Surrogate-model predictions

| Compound | Space group | Case | Functional | Remark | Result |
|---|---|---|---|---|---|
| zinc-blende InP | F-43m | interstitial C next to interstitial Fe | ML-predicted HSE06 | shallow levels aren't counted | transition level above valence band (+1/0) 0.88 eV |
| wurtzite ZnO | P6$_{3}$mc | Mn-Na pair ($\mathrm{Mn_{Zn}}$–$\mathrm{Na_{i}}$) | ML-predicted HSE06 | shallow levels aren't counted | transition level above valence band (+2/+1) 0.43 eV |